Surrogate-model predictions for real and hypothetical materials (not simulated directly).

## Rb3LaSc2O6 in C2/m, (123) face
ML-DFT (r2SCAN) results
ionization energy: 3.34 eV

## Cd3AsI2 in P-3m1, (0001) face
ML-r²SCAN+rVV10 results
ionization energy: 5.08 eV

## NaTaO3 in Cc, (010) face
ML-DFT (r2SCAN) results
ionization energy: 6.33 eV

## CsAuS2 in I-42d, (100) face
ML-r²SCAN+rVV10 results
ionization energy: 4.83 eV

## KTaTeO6 in Imma, (011) surface
ML-DFT (r2SCAN) results
ionization energy: 4.78 eV

## Sr2MgTeO6 in I4/m, (112) face
ML-r²SCAN+U results
ionization energy: 6.36 eV

## HfSi2O6 in Pnnm, (310) face
ML-DFT (r2SCAN) results
ionization energy: 7.68 eV

## CuClO3 in R-3c, (10-11) face
ML-DFT (r2SCAN) results
ionization energy: 5.63 eV

## Cs2S2O7 in P-1, (010) face
ML-DFT (r2SCAN) results
ionization energy: 6.94 eV

## Th3Cu2SnS6 in Imm2, (010) surface
ML-DFT (PBEsol) results
ionization energy: 4.80 eV

## AgTiAuS4 in I-4, (100) face
ML-DFT (r2SCAN) results
ionization energy: 6.05 eV

## YSc3O6 in Ia-3, (110) face
ML-DFT (r2SCAN) results
ionization energy: 5.58 eV

## Ag2MgHfO4 in P2/m, (11-1) surface
ML-DFT (r2SCAN) results
ionization energy: 5.40 eV

## Al4SnSb2S in I-42m, (101) surface
ML-r²SCAN+rVV10 results
ionization energy: 4.94 eV

## BePtO2 in Cmcm, (010) surface
ML-DFT (r2SCAN) results
ionization energy: 5.15 eV

## Rb3InBr6 in P21/c, (001) surface
ML-DFT (r2SCAN) results
ionization energy: 6.35 eV

## HfSb2O7 in C2/c, (100) face
ML-DFT (r2SCAN) results
ionization energy: 7.78 eV

## La2Y4Se9 in R-3c, (0001) face
ML-DFT (r2SCAN) results
ionization energy: 6.55 eV

## Na2UO4 in I4/mmm, (001) surface
ML-DFT (r2SCAN) results
ionization energy: 4.84 eV

## Pr2O3 in C2/m, (10-1) face
ML-DFT (r2SCAN) results
remark: 4f levels left out
ionization energy: 5.29 eV

## PbGa2O4 in Ama2, (211) face
ML-DFT (r2SCAN) results
ionization energy: 6.11 eV

## Ag3PS4 in Pmn21, (010) surface
ML-r²SCAN+rVV10 results
ionization energy: 5.67 eV

## YCu2ScO4 in C2, (100) face
ML-DFT (r2SCAN) results
ionization energy: 4.67 eV

## SrCoO3 in C2/m, (100) face
ML-DFT (r2SCAN) results
ionization energy: 4.92 eV